Calculated results with some random noise added

At the approximate hybrid DFT (HSE06) level, a titanium–hafnium defect pair (Ti_Zr–Hf_Zr) in monoclinic zirconium(IV) oxide in #14 shows a (0/+) thermodynamic transition level above the valence band edge of 0.37 eV.
According to approximate hybrid DFT (HSE06), a hydrogen–vacancy defect pair (H_i–V_Si) in α-quartz silicon(IV) oxide (remark: v_Si–H_i(-1) may not be converged) has a (-/0) thermodynamic transition level above the valence band edge of 3.47 eV.
According to approximate hybrid DFT (HSE06), substitutional magnesium on the scandium site (Mg_Sc) in bixbyite scandium sesquioxide (remark: the host may rearrange around Mg_Sc(+1)) has a (0/+) thermodynamic transition level above the valence band edge of 0.58 eV.
According to approximate hybrid DFT (HSE06), a vacancy–nitrogen defect pair (V_Al–N_O) in theta-aluminum(III) oxide (remark: N_O–v_Al(-3) may not be converged; N_O–v_Al can rearrange into a lower defect) has a (3-/2-) thermodynamic transition level above the valence band edge of 3.12 eV.
According to approximate hybrid DFT (HSE06), Li on Zn's site next to a vacancy of Ga in InGaZnO4 in P2/m (an ordered alloy) (remark: the host may rearrange around Li_Zn–v_Ga(+1); Li_Zn–v_Ga(0) can rearrange into a lower defect; Li_Zn–v_Ga can rearrange into a lower defect) has a (0/+) thermodynamic transition level above the valence band edge of 0.2 eV.
At the approximate hybrid DFT (HSE06) level, a phosphorus–oxygen defect pair (P_C–O_C) in 4H-carborundum shows a (+/3+) thermodynamic transition level above the valence band edge of 1.19 eV.
At the approximate hybrid DFT (HSE06) level, Sc on Hf's site next to Ti on Hf's site in HfO2 in Pca21 (remark: the host may rearrange around Sc_Hf–Ti_Hf(+1); the host may rearrange around Sc_Hf–Ti_Hf(+2)) shows a (+/2+) thermodynamic transition level above the valence band edge of 0.11 eV.
According to approximate hybrid DFT (HSE06), Cd on Ga's site next to interstitial Li in wurtzite GaN in P63mc has a (0/+) thermodynamic transition level above the valence band edge of -0.04 eV.
At the approximate hybrid DFT (HSE06) level, a carbon–carbon defect pair (C_i–C_Si) in c-elemental silicon shows a (-/0) thermodynamic transition level above the valence band edge of 0.91 eV.
According to approximate hybrid DFT (HSE06), a nitrogen–aluminum defect pair (N_O–Al_Ge) in tetragonal germanium(IV) oxide (remark: Al_Ge–N_O(+3) has rearranged away from the named sites) has a (-/3+) thermodynamic transition level above the valence band edge of 0.84 eV.
At the approximate hybrid DFT (HSE06) level, a hydrogen–nitrogen defect pair (H_i–N_O) in monoclinic gallium sesquioxide shows a (2+/3+) thermodynamic transition level above the valence band edge of 1.26 eV.
At the approximate hybrid DFT (HSE06) level, a vacancy–arsenic defect pair (V_Si–As_Si) in zinc-blende Si0.5Ge0.5 (ordered mixed crystal) (remark: As_Si–v_Si(0) can rearrange into a lower defect; As_Si–v_Si(-1) can rearrange into a lower defect) shows a (-/0) thermodynamic transition level above the valence band edge of 0.39 eV.